Compound & Symmetry & Theory & Remark & Result \\
\hline
trigonal ScTaP$_2$O$_{12}$W & #143 & ML-r²SCAN & - & estimated band gap 3.2 eV \\
cubic RhBaTeO$_6$ & #199 & ML-r2SCAN, with HSE06's ε∞ & - & static dielectric constant 11 \\
tetragonal VBiS$_4$ & #141 & ML-r²SCAN & without LO-TO splitting & highest zone-center phonon 490 cm-1 \\
β-Li$_3$Sb(110)/orthorhombic Ca$_2$Ga$_2$O$_5$(010) junction & - & ML-r2SCAN+rVV10 with HSE06 band edges & - & valence offset (film less substrate) 3.3 eV \\